# Neural-network predictions for materials that may not exist (not calculations)

ML-r²SCAN run on La3RuSi3 (C2/m) finished: longitudinal wave speed c_L = 4.50 km s⁻¹
ML-r²SCAN run on Zn8Ag2Pt5Au4 (C2/m) finished: longitudinal wave speed c_L = 3.81 km s⁻¹
ML-r²SCAN run on HfFeZn (Amm2) finished: longitudinal wave speed c_L = 4.61 km s⁻¹
ML-r²SCAN+rVV10 run on germanium monoxide (P4/m) finished: longitudinal wave speed c_L = 3.30 km s⁻¹
ML-r²SCAN run on BaMnO2 (Pmmm) finished: longitudinal wave speed c_L = 5.20 km s⁻¹
ML-r²SCAN+rVV10 run on Hf2Mo2C3S3Cl6O13 (P21/c) finished: longitudinal wave speed c_L = 3.15 km s⁻¹
ML-r²SCAN run on Co3Sn2SeS (R3m) finished: longitudinal wave speed c_L = 4.83 km s⁻¹
ML-r²SCAN run on Sr6Sn2Ge (P-62m) finished: longitudinal wave speed c_L = 3.59 km s⁻¹
ML-r²SCAN run on Zr2Ta11TiV2 (Immm) finished: longitudinal wave speed c_L = 4.25 km s⁻¹
ML-r²SCAN run on Ho6NiZn5 (Cmmm) finished: longitudinal wave speed c_L = 3.68 km s⁻¹
ML-r²SCAN run on Ta2Ru3Sn2 (R3m) finished: longitudinal wave speed c_L = 5.31 km s⁻¹
ML-r²SCAN run on NbAsO4 (P-1) finished: longitudinal wave speed c_L = 4.68 km s⁻¹
ML-r²SCAN run on YSc3C2Se2 (P-1) finished: longitudinal wave speed c_L = 6.68 km s⁻¹
ML-r²SCAN run on FeCoBeAl (I41/amd) finished: longitudinal wave speed c_L = 7.12 km s⁻¹
ML-r²SCAN+rVV10 run on RaLaCuTe3 (Cmcm) finished: longitudinal wave speed c_L = 2.98 km s⁻¹
ML-r²SCAN run on Pd2Mg2Cr (P-3m1) finished: longitudinal wave speed c_L = 4.74 km s⁻¹
ML-r²SCAN+rVV10 run on As2I7 (Pca21) finished: longitudinal wave speed c_L = 2.07 km s⁻¹
ML-r²SCAN run on Ba3Zn11 (Immm) finished: longitudinal wave speed c_L = 3.21 km s⁻¹
ML-r²SCAN run on Ir4PdAl5 (P4/mmm) finished: longitudinal wave speed c_L = 5.57 km s⁻¹
ML-r²SCAN run on Ca12YSi9Ir3Rh7 (P3m1) finished: longitudinal wave speed c_L = 4.93 km s⁻¹
ML-r²SCAN run on ScPtGa3 (Pm-3m) finished: longitudinal wave speed c_L = 4.59 km s⁻¹
ML-r²SCAN+U run on ScTa3O9 (C2/m) finished: longitudinal wave speed c_L = 6.08 km s⁻¹
ML-r²SCAN+rVV10 run on Ni2AlTe6 (P-31m) finished: longitudinal wave speed c_L = 3.27 km s⁻¹
ML-r²SCAN run on Hf2Ti12CN7 (P4mm) finished: longitudinal wave speed c_L = 7.61 km s⁻¹